We used a machine-learned model to estimate what the named method would give for every value below; these are not calculations or measurements. Some random noise has been added.

Next is a single Al interstitial at the buried interface of La-covered Ge(100) (remark: an idealized interface), where ML-predicted DFT-r2SCAN puts the bulk-to-interface segregation energy at -3.5 eV.
Result for CuAu(101) deposited over B at an areal density of 11.3 nm^-2 on rutile-structured ZnF2(110) (remark: this method failed a lab check: a work of adhesion's change between two substrates), ML-predicted r2SCAN+rVV10 level, relaxed adhesion energy (work per area to split the interface, minimized over which surface keeps the impurity): 0.2 J/m².
The ML-predicted DFT-r2SCAN result for the interfacial work of separation (both surfaces relaxed, impurity retained by the one that binds it more strongly) of an interface holding Zr at a dose of 7.9e14 cm^-2 between Cr(110) and fluorite-structured CaF2(111) (remark: not checked against measurements) is about 1.1 J/m².
The ML-predicted DFT-HSE06 result for the E_bind (neutral pair from neutral constituents, energy cost of separating the pair) of a Nb substitutional on Al paired with Au at an interstitial site in wurtzite AlN (P6₃mc) is 2.8 eV.
Note that the ML-predicted DFT-r2SCAN dopant segregation energy for an extra Ti atom between lattice sites in the interfacial region of ScGa2/Si(100) (remark: an idealized interface) is -0.9 eV.
Result for a single Sb atom replacing Si at the interface that Si(110) forms with SrSi (relaxed from COD 1538529) (remark: an idealized interface), ML-predicted DFT-r2SCAN level, minimum segregation energy (interface minus semiconductor interior, at the most favourable site): -1.4 eV.
What does ML-predicted DFT-r2SCAN give for the segregation energy (minimum dopant energy over interface sites minus its energy within the semiconductor) of the N interstitial at the Si(110) face beneath a layer of EuSi2 (remark: an idealized interface)? about -2.6 eV.
For the complex binding energy for neutral defects (energy released on pairing) of a defect pair of molybdenum at an interstitial site and aluminum at an interstitial site (Mo$_{\mathrm{i}}$–Al$_{\mathrm{i}}$) in diamond cubic Si (Fd-3m, No. 227), ML-predicted DFT-HSE06 yields about 1.2 eV.
The value we adopt for the ML-predicted DFT-HSE06 E_bind (neutral pair from neutral constituents, positive = bound) of a complex of a Li dopant on a Be site and Cr at an interstitial site in wurtzite beryllium oxide (P63mc, no. 186) is 8.42 eV.
As for a substitutional B atom at the SiGe(100) face beneath a layer of PdTe (remark: an idealized interface), the solute segregation energy (energy with the dopant at its preferred interface site less that with it in the semiconductor) with ML-predicted DFT-r2SCAN comes out at about 0.0 eV.
Note that the ML-predicted DFT-r2SCAN interfacial dopant segregation energy for an extra Cr atom between lattice sites at the boundary between Si(111) and a film of Al (fcc) (remark: an idealized interface) is -1.66 eV.
In this work, the vacancy-dopant cluster binding energy (amount by which the neutral cluster lies below all its isolated neutral parts) for a vacant site bordered by two Se and one Mg in substitutional positions in Ge at the ML-predicted DFT-HSE06 level is 5.99 eV.
